Estimated by a model fitted to DFT

Pa-3 CuS2 (110) on Fm-3m Co2MnSi (110) / ML-r²SCAN+rVV10 / work per unit area to separate the interface into two free surfaces 2.48 J m-2
R-3c AlF3 (10-14) on F-43m BeS (110) / ML-r²SCAN+rVV10 / work per unit area to separate the interface into two free surfaces 1.11 J m-2
R-3m NaInSe2 (01-12) on R-3m RbSmO2 (10-14) / ML-r²SCAN+rVV10 / work per unit area to separate the interface into two free surfaces 0.48 J m-2
C2/m NbAs2(20-1) on Fm-3m ScSb(100) / ML-r²SCAN+rVV10 / work per unit area to separate the interface into two free surfaces 1.23 J m-2
Cmcm Ta3N5 (001) on P-3m1 Tm2O2S (01-11) / ML-r²SCAN+rVV10 / work per unit area to separate the interface into two free surfaces 1.4 J m-2
Pbcn FeAl3Si2(001) on Pm-3m TiRu(110) / ML-r²SCAN+rVV10 / work per unit area to separate the interface into two free surfaces 3.95 J m-2
Fm-3m Al(111) on R-3m KLaTe2(10-14) / ML-r²SCAN+rVV10 (remark: this method failed a lab check: work of separation) / work per unit area to separate the interface into two free surfaces 0.53 J m-2
Pnma NdRhO3 (100) on R-3c InF3 (10-14) / ML-r²SCAN+rVV10 / work per unit area to separate the interface into two free surfaces 2.4 J m-2
Pnma YAlO3 (100) on P4_2/mnm GeO2 (100) / ML-r²SCAN+rVV10 / work per unit area to separate the interface into two free surfaces 1.37 J m-2
Pnnm CrB4 (101) on P-6m2 ZrTe (10-10) / ML-r²SCAN+rVV10 / work per unit area to separate the interface into two free surfaces 1.29 J m-2
Fm-3m Cu (110) on P2_1/m HfSe3 (10-1) / ML-r²SCAN+rVV10 (remark: this method failed a lab check: work of separation) / work per unit area to separate the interface into two free surfaces 1.58 J m-2
F-43m GaSb (100) on F-43m AlSb (100) / ML-r²SCAN+rVV10 / work per unit area to separate the interface into two free surfaces 2.08 J m-2